SiC(110) (F$\bar{4}$3m) covered by hexagonal WB$_{2}$(0001)
functional: ML-r2SCAN+rVV10
remark: this method failed a lab check
work of separation: 4.61 J/m²

pyrochlore Ca$_{2}$Nb$_{2}$O$_{7}$(110) covered by orthorhombic GeSe(100)
functional: ML-r2SCAN+rVV10
remark: this method failed a lab check
work of separation: 0.45 J/m²